Surrogate-model predictions

{"formula": "interface between Zr(0001) and corundum-type In2O3(01−12)", "xc": "ML-predicted r2SCAN+rVV10", "remark": "this method failed a lab check: a work of adhesion's change between two substrates", "work of separation [J m-2]": 4.64}
{"formula": "RbN3(001) [I4/mcm] on top of CuI(110) [F-43m]", "xc": "ML-predicted r2SCAN+rVV10", "work of separation [J m-2]": 0.46}
{"formula": "Fm-3m Rh2P(110) on P63/mmc Re(10-11)", "xc": "ML-predicted r2SCAN+rVV10", "work of separation [J m-2]": 4.64}
{"formula": "MgAu(110) [Pm-3m] on top of SrCaSi(100) [Pnma]", "xc": "ML-predicted r2SCAN+rVV10", "remark": "this method failed a lab check: work of separation", "work of separation [J m-2]": 1.11}
{"formula": "RuAl(100) [Pm-3m] on top of MgF2(100) [P4_2/mnm]", "xc": "ML-predicted r2SCAN+rVV10", "remark": "this method failed a lab check: work of separation", "work of separation [J m-2]": 0.88}
{"formula": "P4/mmm TaRu(101) on R-3m RbTmO2(10-14)", "xc": "ML-predicted r2SCAN+rVV10", "remark": "this method failed a lab check: work of separation", "work of separation [J m-2]": 1.72}
{"formula": "ZrPtGe(001) [Pnma] on top of TbAs(100) [Fm-3m]", "xc": "ML-predicted r2SCAN+rVV10", "work of separation [J m-2]": 1.87}
{"formula": "Pm-3m CoGa(111) on Fdd2 PtF4(010)", "xc": "ML-predicted r2SCAN+rVV10", "remark": "this method failed a lab check: work of separation", "work of separation [J m-2]": 3.06}
{"formula": "YbSi2(10-11) [P6/mmm] on top of AlAs(110) [F-43m]", "xc": "ML-predicted r2SCAN+rVV10", "remark": "this method failed a lab check: work of separation", "work of separation [J m-2]": 1.29}
{"formula": "MgMoN2(10-12) [P6_3/mmc] on top of AgBr(100) [Fm-3m]", "xc": "ML-predicted r2SCAN+rVV10", "work of separation [J m-2]": 0.75}
{"formula": "WB2(0001) [P6_3/mmc] on top of Cs(110) [Im-3m]", "xc": "ML-predicted r2SCAN+rVV10", "work of separation [J m-2]": 1.19}
{"formula": "Cu2CdGeTe4(001) [I-42m] on top of Ca4As2O(001) [I4/mmm]", "xc": "ML-predicted r2SCAN+rVV10", "work of separation [J m-2]": 0.8}
{"formula": "P6422 TaSi2(10-10) on I4/mmm In(110)", "xc": "ML-predicted r2SCAN+rVV10", "work of separation [J m-2]": 2.03}
{"formula": "BaWO4(001) [I4_1/a] on top of MoSe2(0001) [P6_3/mmc]", "xc": "ML-predicted r2SCAN+rVV10", "work of separation [J m-2]": 0.34}
{"formula": "Au(100) [Fm-3m] on top of NbPd3(112) [I4/mmm]", "xc": "ML-predicted r2SCAN+rVV10", "work of separation [J m-2]": 3.16}
{"formula": "CdAs2O6(10-10) [P-31m] on top of ZrO2(100) [Pca2_1]", "xc": "ML-predicted r2SCAN+rVV10", "work of separation [J m-2]": 2.63}
{"formula": "K(100) [Im-3m] on top of CoSn(10-10) [P6/mmm]", "xc": "ML-predicted r2SCAN+rVV10", "work of separation [J m-2]": 1.07}
{"formula": "ZrAl3(001) [I4/mmm] on top of CuI(100) [F-43m]", "xc": "ML-predicted r2SCAN+rVV10", "remark": "this method failed a lab check: work of separation", "work of separation [J m-2]": 0.87}
{"formula": "interface between Ga(010) and rutile-type GeO2(101)", "xc": "ML-predicted r2SCAN+rVV10", "remark": "this method failed a lab check: a work of adhesion's change between two substrates", "work of separation [J m-2]": 1.74}
{"formula": "interface between Au(001) and NiSi(111)", "xc": "ML-predicted r2SCAN+rVV10", "remark": "this method has passed no lab check, and failed one on pairs that react", "work of separation [J m-2]": 2.55}
{"formula": "P42/mnm MoO2(100) on C2/m TaSb2(10-1)", "xc": "ML-predicted r2SCAN+rVV10", "work of separation [J m-2]": 0.56}
{"formula": "AgAlO2(11-20) [P6_3/mmc] on top of AlN(10-10) [P6_3mc]", "xc": "ML-predicted r2SCAN+rVV10", "work of separation [J m-2]": 2.45}
{"formula": "Fm-3m ScSb(100) on Fd-3m LaPt2(100)", "xc": "ML-predicted r2SCAN+rVV10", "work of separation [J m-2]": 1.81}
{"formula": "IrSi(101) [Pnma] on top of TmIn3(100) [Pm-3m]", "xc": "ML-predicted r2SCAN+rVV10", "work of separation [J m-2]": 2.59}
{"formula": "InS(101) [Pnnm] on top of 6H SiC(0001)B", "xc": "ML-predicted r2SCAN+rVV10", "work of separation [J m-2]": 1.84}
{"formula": "LiI(111) [Fm-3m] on top of SrMg2Sb2(10-11) [P-3m1]", "xc": "ML-predicted r2SCAN+rVV10", "work of separation [J m-2]": 0.42}
{"formula": "ZrB2(10-11) [P6/mmm] on top of TaSb2(20-1) [C2/m]", "xc": "ML-predicted r2SCAN+rVV10", "work of separation [J m-2]": 1.96}
{"formula": "ScPt3(110) [Pm-3m] on top of CaO(100) [Fm-3m]", "xc": "ML-predicted r2SCAN+rVV10", "remark": "this method failed a lab check: work of separation", "work of separation [J m-2]": 1.2}
{"formula": "Nb2C(100) [Pnma] on top of BaHCl(001) [P4/nmm]", "xc": "ML-predicted r2SCAN+rVV10", "remark": "this method failed a lab check: work of separation", "work of separation [J m-2]": 0.75}
{"formula": "YbHg(110) [Pm-3m] on top of HoNiSb(110) [F-43m]", "xc": "ML-predicted r2SCAN+rVV10", "remark": "this method failed a lab check: work of separation", "work of separation [J m-2]": 1.89}
{"formula": "interface between Al(001) and HfSi(111)", "xc": "ML-predicted r2SCAN+rVV10", "remark": "this method has passed no lab check, and failed one on pairs that react", "work of separation [J m-2]": 2.44}
{"formula": "P4/mmm MnPt(110) on Fm-3m SrO(100)", "xc": "ML-predicted r2SCAN+rVV10", "remark": "this method failed a lab check: work of separation", "work of separation [J m-2]": 1.08}